orthorhombic Be₂SiTe₂Br₄ (space group Fdd2); ML-HSE06; estimated E_gap 3.04 eV
tetragonal H₁₀C₁₀SeO₈ (space group I4̄c2); ML-G0W0 with spin-orbit coupling; estimated E_gap 5.93 eV
Rb10Mg5S9O6 (space group P-1); ML-HSE06; estimated E_gap 3.11 eV
TlIn5I6 (space group P-1); ML-HSE06; estimated E_gap 1.71 eV